Surrogate-model predictions

compound, method, remark, work of separation [J/m²]
Pnma HfSi (110) on top of Cmc21 Ca3Ti2O7 (100), surrogate r²SCAN+rVV10, this method failed a lab check: work of separation, 1.15
Pnma NiSi (011) on top of I41md NbP (001), surrogate r²SCAN+rVV10, -, 4.03
Pnnm NiSb2 (010) on top of Fm-3m CoSi2 (111), surrogate r²SCAN+rVV10, -, 1.44
Pbam Ru5Si3 (100) on top of Im-3m W (110), surrogate r²SCAN+rVV10, -, 5.55
P42/mnm IrO2 (100) on top of Pbcn V2C (111), surrogate r²SCAN+rVV10, -, 5.23
P-3m1 HfTe2 (0001) on top of I4/mmm Sr4As2O (001), surrogate r²SCAN+rVV10, this method failed a lab check: work of separation, 0.58
P63/mcm Ta5N6 (0001) on top of Pm-3m TbZn (110), surrogate r²SCAN+rVV10, -, 2.92
Cmcm ScGe (010) on top of Pna21 CdP2 (010), surrogate r²SCAN+rVV10, this method failed a lab check: work of separation, 1.12
P21/c Ba3P14 (010) on top of Immm LiC (101), surrogate r²SCAN+rVV10, -, 0.27
Pm-3m TmTl(111) on F-43m GaSb(111)B, surrogate r²SCAN+rVV10, this method failed a lab check: work of separation, 2.12
Fm-3m VN (100) on top of C2/c SrAl4O7 (100), surrogate r²SCAN+rVV10, this method failed a lab check: work of separation, 0.78
P63/mmc RhTe (10-10) on top of P-4m2 AlInAs2 (112) [zincblende (110)], surrogate r²SCAN+rVV10, this method failed a lab check: work of separation, 1.12
P-6m2 MoP(10-11) on P213 CoSi(110), surrogate r²SCAN+rVV10, -, 3.32
Pm-3m YbHg (100) on top of Fm-3m Cu (100), surrogate r²SCAN+rVV10, -, 2.65
Immm V3B4 (110) on top of Fm-3m NaI (100), surrogate r²SCAN+rVV10, this method failed a lab check: work of separation, 0.51
Cmcm CaAg(111) on P21212 As2SO6(001), surrogate r²SCAN+rVV10, this method failed a lab check: work of separation, 1.04